# A fitted model's guesses for materials that may not exist

- crystalline Rh on amorphous Al2O3: ML-r²SCAN (remark: a learned potential made the glass; this method failed a lab check) effective work function (EWF) 5.10 eV
- CaMo/HfSiO4 interface, with 2 interfacial O atoms per nm²: ML-r²SCAN (remark: a learned potential made the glass; this method failed a lab check) effective work function (EWF) 3.73 eV
- crystalline WVC2/ZrO2 interface, with 2 interfacial O atoms per nm²: ML-r²SCAN (remark: a learned potential made the glass; this method failed a lab check) effective work function (EWF) 4.82 eV
- crystalline AuMo on amorphous HfSiO4 with 4.5 O/nm² between them: ML-r²SCAN (remark: a learned potential made the glass; this method failed a lab check) effective work function (EWF) 5.28 eV
- AuCu on amorphous HfO2: ML-r²SCAN (remark: a learned potential made the glass; this method failed a lab check) effective work function (EWF) 4.43 eV
- Tc3Ti/SiO2 interface: ML-r²SCAN (remark: a learned potential made the glass; this method failed a lab check) effective work function (EWF) 4.08 eV
- Bi3Tc/ZrO2 interface: ML-r²SCAN (remark: a learned potential made the glass; this method failed a lab check) effective work function (EWF) 4.33 eV
- crystalline MoAlC2/HfO2 interface: ML-r²SCAN (remark: a learned potential made the glass; this method failed a lab check) effective work function (EWF) 3.87 eV
- PbZr on amorphous ZrO2: ML-r²SCAN (remark: a learned potential made the glass; this method failed a lab check) effective work function (EWF) 3.75 eV
- crystalline W3ZrN4 on amorphous Al2O3 with 7 O/nm² between them: ML-r²SCAN (remark: a learned potential made the glass; this method failed a lab check) effective work function (EWF) 5.38 eV
- VTa on amorphous Al2O3: ML-r²SCAN (remark: a learned potential made the glass; this method failed a lab check) effective work function (EWF) 3.82 eV
- crystalline AgTi/HfO2 interface, with 2 interfacial O atoms per nm²: ML-r²SCAN (remark: a learned potential made the glass; this method failed a lab check) effective work function (EWF) 3.75 eV